Properties predicted by machine learning for known or invented materials:

We ran ML-r2SCAN on Y5Sc6In2S9 (space group I4/m) and found that its elastic modulus c44 is 38 GPa.
When Zr4Sc2Ti15In12Co (space group P2/m) is calculated with ML-r2SCAN, the elastic modulus c44 is 61 GPa.
When Lu4PbTe2S (space group P2/m) is calculated with ML-r2SCAN, the elastic modulus c44 is 56 GPa.
We ran ML-r2SCAN+rVV10 on Zn₄SrF₁₂ (space group Im3̄) and found that its elastic modulus c44 is 34 GPa.
When Au₂Zn₇ (space group P3̄1m) is calculated with ML-r2SCAN, the elastic modulus c44 is 22 GPa.
We ran ML-r2SCAN on CaPdIn4 (space group Cmcm) and found that its elastic modulus c44 is 28 GPa.
We ran ML-r2SCAN+rVV10 on Rb3PaSe8 (space group I-42m) and found that its elastic modulus c44 is 9 GPa.
We ran ML-r2SCAN+rVV10 on Ti4Nb6Te3Se8 (space group P-31m) and found that its elastic modulus c44 is 44 GPa.
When Ni₁₁Zn₃TiSc₄Ba₃ (space group P3m1) is calculated with ML-r2SCAN, the elastic modulus c44 is 13 GPa.
When Ca2Ni6SiP (space group R-3m) is calculated with ML-r2SCAN, the elastic modulus c44 is 50 GPa.
When MnLa₄Se₇ (space group Cm) is calculated with ML-r2SCAN+rVV10, the elastic modulus c44 is 27 GPa.
When NbBi (space group P-6m2) is calculated with ML-r2SCAN, the elastic modulus c44 is 71 GPa.